Neural-network predictions for materials that may not exist.

## Ge4 Hf1 O10 (Pnnm), O diffusion via vacancies, ion charge: 2, path: the easiest
ML-HSE06 on a learned potential's paths results
activation barrier for hopping: 1.27 eV